AlInAs2(001) (P-4m2) [zincblende (100)]/BaSnO3(110) (Pm-3m) junction by ML-r2SCAN+rVV10 with HSE06 band edges -> ΔE_v (film relative to the substrate) 2.86 eV
orthorhombic Y3ScSn2 (#26) by ML-r²SCAN -> plasma energy ħω_p 1.72 eV
(210) orthorhombic Ca3Lu2Ge5 surface (#62) by ML-r²SCAN -> surface energy 0.90 J/m^2
triclinic Nb2MoTe4 (#1) by ML-r²SCAN -> compression modulus 52 GPa
Bi(0001)–WC-terminated W2C(110) interface by ML-r2SCAN+rVV10 (remark: this method failed a lab check) -> ideal work of separation 1.62 J/m^2
(102) tetragonal ErZnPO surface (#129) by ML-r²SCAN (remark: 4f levels left out) -> ionization potential (IP) 4.00 eV
cubic Ta2ZrAl (#225), Al_Zr + Zr_Al antisite pair, charge: 0 by ML-r²SCAN -> formation energy of a close antisite pair 0.14 eV
orthorhombic BeGeN2 (#33), V(N), in the growth environment that most promotes this defect by ML-r2SCAN with HSE06 band edges (remark: further charges may be stable) -> ΔH_f (E_F = E_VBM + E_g/2) 2.39 eV
ScTi2Ru3 (Cmmm) by ML-r²SCAN -> predicted energy gap 0.00 eV
orthorhombic MgHfZr2N4 (#29) by ML-r²SCAN -> plasma energy ħω_p 4.53 eV
CaTiO3(010) (Pnma)/Y2O3(110) (Ia-3) junction by ML-r2SCAN+rVV10 with HSE06 band edges -> ΔE_v (film relative to the substrate) 0.21 eV
C16F15NO3S2 (P21) by ML-r2SCAN+rVV10 -> hole effective mass m_h* 10.7 m_e